Estimated by a model fitted to DFT

Zn(0001) on Co2Si-type Ni₂Si(100) by estimated r²SCAN+rVV10 (remark: this method has passed no lab check, and failed one on pairs that react) -> interfacial cleavage energy 2.6 J/m^2
LaZn(100) (Pm3̄m)/CaGe₂O₅(100) (P1̄) interface by estimated r²SCAN+rVV10 (remark: this method failed a lab check: work of separation) -> work of separation (WoS) 2.8 J/m^2
GeTe(110) (Fm3̄m)/RuSb₂(010) (Pnnm) interface by estimated r²SCAN+rVV10 -> work of separation (WoS) 0.9 J/m^2
Fm-3m ErAs(100) on P-3m1 Ag2F(01-11) by estimated r²SCAN+rVV10 -> work of separation (WoS) 1.5 J/m^2
HfN(100) (Fm3̄m)/Tc(101̄0) (P6₃/mmc) interface by estimated r²SCAN+rVV10 -> work of separation (WoS) 3.6 J/m^2
MgF₂(101) (P4₂/mnm)/Mg₂Sn(111) (Fm3̄m) interface by estimated r²SCAN+rVV10 -> work of separation (WoS) 0.6 J/m^2
MnPt(110) (P4/mmm)/BaO(100) (Fm3̄m) interface by estimated r²SCAN+rVV10 (remark: this method failed a lab check: work of separation) -> work of separation (WoS) 1.2 J/m^2
Sr(111) on orthorhombic perovskite-type YAlO₃(010) by estimated r²SCAN+rVV10 (remark: this method failed a lab check: a work of adhesion's change between two substrates) -> interfacial cleavage energy 2.4 J/m^2
FePt(001) (P4/mmm)/CoGe₂(111) (Cmce) interface by estimated r²SCAN+rVV10 -> work of separation (WoS) 4 J/m^2
Pd(111) on Sn-terminated orthorhombic perovskite-type CaSnO₃(010) by estimated r²SCAN+rVV10 (remark: this method failed a lab check: a work of adhesion's change between two substrates) -> interfacial cleavage energy 1.9 J/m^2
Al(111) (Fm3̄m)/Rh₂P(111) (Fm3̄m) interface by estimated r²SCAN+rVV10 -> work of separation (WoS) 3.1 J/m^2
Rb₂Se₃(110) (Cmc2₁)/InSe(0001) (R3m) interface by estimated r²SCAN+rVV10 -> work of separation (WoS) 0.2 J/m^2
ScPd₃(100) (Pm3̄m)/RbYS₂(112̄0) (R3̄m) interface by estimated r²SCAN+rVV10 (remark: this method failed a lab check: work of separation) -> work of separation (WoS) 1.2 J/m^2
R-3m Al4C3(0001) on I41/a SrZnF4(001) by estimated r²SCAN+rVV10 -> work of separation (WoS) 0.8 J/m^2
NbAs(001) (I4₁md)/GaSb(110) (F4̄3m) interface by estimated r²SCAN+rVV10 (remark: this method failed a lab check: work of separation) -> work of separation (WoS) 2.6 J/m^2
Co₂MnGa(110) (Fm3̄m)/K₃OI(100) (Pm3̄m) interface by estimated r²SCAN+rVV10 (remark: this method failed a lab check: work of separation) -> work of separation (WoS) 1.3 J/m^2
HfZrO₄(102) (P2₁) [ferroelectric hafnia (210)]/CaSnF₆(011̄2) (R3̄) interface by estimated r²SCAN+rVV10 -> work of separation (WoS) 1 J/m^2
Ba₄Ta₂O₉(0001) (P6₃/m)/K₃Sb(0001) (P6₃/mmc) interface by estimated r²SCAN+rVV10 -> work of separation (WoS) 0.8 J/m^2
IrO₂(100) (P4₂/mnm)/Bi(011̄2) (R3̄m) interface by estimated r²SCAN+rVV10 -> work of separation (WoS) 1.7 J/m^2
F-43m VFeSb(110) on P-43m Cu3NbSe4(110) by estimated r²SCAN+rVV10 -> work of separation (WoS) 1.6 J/m^2
Nb₆C₅(111̄) (C2/m)/LaAlO₃(0001) (R3̄c) interface by estimated r²SCAN+rVV10 (remark: this method failed a lab check: work of separation) -> work of separation (WoS) 1.6 J/m^2
SnO(001) (P4/nmm)/CaZrO₃(100) (Pnma) interface by estimated r²SCAN+rVV10 -> work of separation (WoS) 0.5 J/m^2
Fm-3m YP(100) on R-3m Ba2NF(10-14) by estimated r²SCAN+rVV10 (remark: this method failed a lab check: work of separation) -> work of separation (WoS) 1.3 J/m^2
BaPd(010) (Cmcm)/CuBS₂(110) (I4̄2d) interface by estimated r²SCAN+rVV10 (remark: this method failed a lab check: work of separation) -> work of separation (WoS) 1.1 J/m^2
I4/mmm Gd2BiO2(001) on P63/mmc Ti2AlN(0001) by estimated r²SCAN+rVV10 -> work of separation (WoS) 3.2 J/m^2
Fd-3m LaRh2(100) on Fm-3m Ni(100) by estimated r²SCAN+rVV10 -> work of separation (WoS) 3.5 J/m^2
Ta₅Ge₃(110) (I4/mcm)/TaIr₃(100) (Pm3̄m) interface by estimated r²SCAN+rVV10 -> work of separation (WoS) 5.7 J/m^2
Cu₃Sn(100) (Pmmn)/MoO₂(101̄) (P2₁/c) interface by estimated r²SCAN+rVV10 -> work of separation (WoS) 1.1 J/m^2
TlInTe₂(100) (I4/mcm)/CdSe(101̄0) (P6₃mc) interface by estimated r²SCAN+rVV10 -> work of separation (WoS) 0.3 J/m^2
Ti₅Al₂C₃(0001) (R3̄m)/K₃P(101̄0) (P6₃/mmc) interface by estimated r²SCAN+rVV10 (remark: this method failed a lab check: work of separation) -> work of separation (WoS) 0.6 J/m^2
Fm-3m Cs2ZrCl6(110) on F-43m TiNiSn(110) by estimated r²SCAN+rVV10 -> work of separation (WoS) 0.4 J/m^2
I4/mcm CoSn2(100) on I-42m Cu2ZnGeSe4(101) by estimated r²SCAN+rVV10 (remark: this method failed a lab check: work of separation) -> work of separation (WoS) 1.1 J/m^2